Properties predicted by machine learning for known or invented materials

When ML BiOCl contacted by Pt$_3$Sn (111) is calculated with ML-r²SCAN+rVV10, the rigid work of separation is 0.34 J/m^2.

We ran ML-r²SCAN+rVV10 on ML WSi$_2$N$_4$ contacted by Cu (111) and found that its rigid work of separation is 0.45 J/m^2.

When monolayer MoS2 on Y(10-10) is calculated with ML-r²SCAN+rVV10, the rigid work of separation is 2.28 J/m^2.

When ML α-In$_2$Se$_3$ (octahedral In down) contacted by Pb (100) is calculated with ML-r²SCAN+rVV10, the rigid work of separation is 0.48 J/m^2.

When monolayer ZrS3 on ZrSiTe is calculated with ML-r²SCAN+rVV10, the rigid work of separation is 0.28 J/m^2.

When monolayer PtTe2 on Mo(111) is calculated with ML-r²SCAN+rVV10, the rigid work of separation is 2.62 J/m^2.

We ran ML-r²SCAN+rVV10 on monolayer MoSi2N4 on Nb(100) and found that its rigid work of separation is 0.83 J/m^2.

When ML MoS$_2$ contacted by PdBi$_2$ is calculated with ML-r²SCAN+rVV10, the rigid work of separation is 0.37 J/m^2.

We ran ML-r²SCAN+rVV10 on ML MoS$_2$ contacted by RhTe$_2$ and found that its rigid work of separation is 0.31 J/m^2.

When ML PtSe$_2$ contacted by Sn (101) is calculated with ML-r²SCAN+rVV10, the rigid work of separation is 0.48 J/m^2.

We ran ML-r²SCAN+rVV10 on ML MoSSe (S side down) contacted by Cu$_3$Au (111) and found that its rigid work of separation is 0.85 J/m^2.

When monolayer WSSe (S side down) on AuIn2(111) is calculated with ML-r²SCAN+rVV10, the rigid work of separation is 0.42 J/m^2.